These calculated values have been blurred a little, so none is exact.

Checked the approximate PBE0 (-2/0) transition level above the valence band for a Si_Al-N_O pair in alpha-aluminium oxide and got 7.8 eV.
When Zn in place of Al, Ga or In at the interface of In0.5Al0.5As on In0.5Ga0.5As(001) (1.44×10¹⁴ per cm²) is treated with approximate DFT (r2SCAN), the interfacial segregation energy relative to bulk In0.5Al0.5As is -0.2 eV.
As for Si0.5Ge0.5 on Ge(001) with a substitutional Bi impurity (Ge or Si site) at the interface (1.55×10¹⁴ cm⁻²) (remark: the alloy is an ordered stand-in), the interfacial segregation energy relative to bulk Si0.5Ge0.5 with approximate DFT (r2SCAN) comes out at about 0.0 eV.
Here the electron barrier height shift for B for Si in plane 2 (site 1, with 4 Si as neighbours) at a contact of amorphous Hf0.50Si0.50 on Si, sample 1 is given by approximate r²SCAN (VASP, relaxed, spin orbit: False) as about 0.36 eV.
In the approximate DFT (r2SCAN) description of Si on Hf's site next to Sr on Hf's site in monoclinic HfO2 (P21/c) (remark: some electrons of Si_Hf–Sr_Hf(-4) may be the host's own), the (-4/-2) transition level above the valence band is 4.9 eV.
